Machine-learning estimates, not calculations

Crystal, Method, Remark, Interfacial work of separation [J m⁻²]
V5Si3(101) [I4/mcm]/Mg(0001) [P63/mmc], estimated r2SCAN+rVV10, -, 2.23
CuAlSe2(101) [I-42d]/Ge(110) [Fd-3m], estimated r2SCAN+rVV10, -, 1.02
ZrB2(10-11) [P6/mmm]/Tm(0001) [P63/mmc], estimated r2SCAN+rVV10, -, 3.34
P4/mbm V3B2(201) on Fm-3m Li2S(110), estimated r2SCAN+rVV10, this method failed a lab check: work of separation, 1.62
R-3m PdCoO2(01-12) on P213 CoSi(110), estimated r2SCAN+rVV10, -, 2.41
VRh3(100) [Pm-3m]/HfO2(100) [P42/nmc], estimated r2SCAN+rVV10, this method failed a lab check: work of separation, 2.23
InP(110) [F-43m]/MgO2H2(0001) [P-3m1], estimated r2SCAN+rVV10, -, 0.28
LaSe(100) [Fm-3m]/NbRu(101) [P4/mmm], estimated r2SCAN+rVV10, -, 1.97
P21 Te2O5(001) on Fm-3m Mg2Sn(111), estimated r2SCAN+rVV10, -, 1.2
PtGe(001) [Pnma]/BaSiO3(001) [P212121], estimated r2SCAN+rVV10, this method failed a lab check: work of separation, 0.98
WN(10-10) [P-6m2]/W(110) [Im-3m], estimated r2SCAN+rVV10, -, 3.56
Zn2V2O7(111) [C2/m]/CaAl4O7(110) [C2/c], estimated r2SCAN+rVV10, -, 1.78
TmOI(001) [P4/nmm]/Cu3TaSe4(100) [P-43m], estimated r2SCAN+rVV10, -, 0.46
Mo3Te4(01-12) [R-3]/CaCN2(01-12) [R-3m], estimated r2SCAN+rVV10, this method failed a lab check: work of separation, 0.38
MoSe2(0001) [P63/mmc]/Ge(100) [Fd-3m], estimated r2SCAN+rVV10, -, 0.46
Pm-3m PrMg(110) on I4/mmm NbPd3(112), estimated r2SCAN+rVV10, -, 2.97